Formula & Symmetry & System & Method & Remark & Result \\
\hline
HfAgIn2 & P4/mmm & (112) surface & ML-r²SCAN & - & vacuum work function 4.15 eV \\
NbPtSi on a c-BN(001) substrate & - & - & ML-r²SCAN with HSE06 band edges & this method failed a lab check & n-type SBH 3.22 eV \\
Zr$_{8}$Pt$_{3}$Ag & P4/mmm & - & ML-r²SCAN & - & predicted VBM–CBM gap 0.00 eV \\
Sr$_{3}$Fe$_{6}$Pt$_{2}$S & Cmcm & - & ML-r²SCAN & - & shear modulus μ 31.9 GPa \\
Rb$_{3}$Nb$_{2}$Se$_{11}$ & P2$_{1}$/c & - & ML-r²SCAN+rVV10 & - & predicted VBM–CBM gap 1.19 eV \\
AuZn$_{2}$Bi & P6$_{3}$/mmc & - & ML-PBEsol with spin–orbit coupling & - & electron-phonon resistivity at 300 K 27.4 micro-ohm cm \\
Sc$_{4}$TeSe$_{2}$S & Fd$\bar{3}$m & - & ML-r²SCAN+rVV10 & - & bulk elastic modulus 88 GPa \\
Mo3S4 on α-Ga2O3(0001) & - & - & ML-r²SCAN with HSE06 band edges & this method failed a lab check & n-type SBH 1.74 eV \\
Nb(110)/CoO(100) interface & - & - & ML-r²SCAN+rVV10 with HSE06 band edges & this method failed a lab check & n-type SBH 1.96 eV \\
Sr$_{2}$PaAl$_{7}$InSb$_{11}$ & P2$_{1}$/c & - & ML-r²SCAN+rVV10 & - & effective mass of a hole (m*$_{h}$) 0.66 m_0 \\
Ta$_{2}$WSe$_{6}$ & C2/m & - & ML-HSE & - & predicted VBM–CBM gap 0.00 eV \\
a-HfBaSiWO$_{x}$ (Hf:Ba:Si:W = 62:30:4:4) & - & - & ML-r²SCAN with HSE06's shift & a learned potential made the glass; this method failed a lab check & predicted optical gap E$_{opt}$ from Tauc extrapolation 4.98 eV \\